Neural-network predictions for real and hypothetical materials

formula	symmetry	functional	mean acoustic wave velocity [km/s]
triclinic Cu11Pa6O26	P-1	ML-r2SCAN meta-GGA	2.81
tetragonal ScMn2Sn4	I4/mmm	ML-r2SCAN meta-GGA	2.34
orthorhombic ThSn	Cmcm	ML-r2SCAN meta-GGA	2.08
hexagonal Sc4C2BiSi	P-6m2	ML-r2SCAN meta-GGA	3.88
monoclinic Sr2ScO3Cl	C2/m	ML-r2SCAN meta-GGA	3.46
rhombohedral Hf2Te3	R-3	ML-r2SCAN meta-GGA	2.31
tetragonal SrMgCuSn2	P4/nmm	ML-r2SCAN meta-GGA	2.57
V7Fe3H2O16	C2	ML-r2SCAN+U	4.37
CrMn2SiN	I4/mcm	ML-r2SCAN meta-GGA	4.10
tetragonal CaPt2FAl	I-4m2	ML-r2SCAN meta-GGA	2.11
monoclinic In3Al2Ge4	C2/m	ML-r2SCAN meta-GGA	2.27
rhombohedral Sr3YGa8CuNi3Pt4	R-3m	ML-r2SCAN meta-GGA	2.14
tetragonal TiYPt6	P4/mmm	ML-r2SCAN meta-GGA	2.64
hexagonal Ca6La3Hf2CuGe3O21	P63	ML-r2SCAN+rVV10	3.21
monoclinic CaRhY11	C2/m	ML-r2SCAN meta-GGA	2.45
hexagonal arsenic pentoxide	P63/mmc	ML-r2SCAN+rVV10	4.28
hexagonal Hf3Zr3PdBi2	P-62m	ML-r2SCAN meta-GGA	2.63
tetragonal SrAg2TiGa	P4/mmm	ML-r2SCAN meta-GGA	2.17
orthorhombic EuPdIn4	Cmcm	ML-r2SCAN meta-GGA	2.08
Y2Pd3AgSb4	P-4m2	ML-r2SCAN meta-GGA	1.63
cubic La6Al2CN	Fm-3m	ML-r2SCAN meta-GGA	3.08
trigonal V3W2Al4	P-3m1	ML-r2SCAN meta-GGA	3.63
monoclinic Ga6As3Se2O	C2/m	ML-r2SCAN meta-GGA	2.61
monoclinic Cd3Te2Se	Cc	ML-r2SCAN+rVV10	1.77
orthorhombic Y8GeIrPd6	Pmm2	ML-r2SCAN meta-GGA	2.21
CaAu2Al	P63/mmc	ML-r2SCAN meta-GGA	2.20
V4Mn5Al	P4/mmm	ML-r2SCAN meta-GGA	4.02
orthorhombic La2MgPt2	Immm	ML-r2SCAN meta-GGA	1.77
hexagonal Y2SbP	P63/mmc	ML-r2SCAN meta-GGA	3.39
La6Fe2Ga	P-62m	ML-r2SCAN meta-GGA	1.62
hexagonal Ba3BeTe2S3	P63/mcm	ML-r2SCAN+rVV10	2.24
monoclinic MnSb2O6Se	C2/c	ML-r2SCAN+U	2.37